Estimates, from a fitted model

Columns: ML-estimated E_g [eV]; ML-estimated Debye temperature θ_D [kelvin]
Co₀.₀₈Mg₀.₉₂O = 4.62 873
In0.87Ga0.13As = 0.49 250
GaAs₀.₇₄P₀.₂₆ = 1.73 363
RbSr1.12Ba0.88Ta3O10 = 3.76 367
La₂V₂ClO₉ = 3.38 364
KGaS₂O₆ = 5.63 338
NaMg₄Sb₃O₁₂ = 4.38 578
MoTe₁.₉Ge₀.₁ = 0.35 188
Gd₀.₉₇Eu₀.₀₃H₃O₃ = 5.71 389
Cu₀.₃Ag₀.₇I = 2.87 115
CsBaPSe₄ = 2.85 143
Dy(GaS₂)₃ = 2.77 288
Sb₁.₉₉Ni₀.₀₁S₃ = 1.69 214
NbH₆C₂SeBr₅ = 1.91 154
Sn₀.₇₂B₁₁.₂₈Se = 2.67 875
BiSBr₀.₉₆Cl₀.₀₄ = 1.91 149
FeBi(TeO₃)₃ = 2.43 275
Cl₄InTl (C2/c) = 4.17 138
chalcopyrite BeP₂Si = 2.05 656
In₀.₂Ga₀.₈As₀.₉₂P₀.₀₈ = 1.28 319
SrNi₃O₄ = 1.73 445
Yb₃NdAl₃In₃S₁₅ = 1.86 287
Na2HgI4 = 2.84 89.0
BeTe0.3Se0.7 = 3.24 405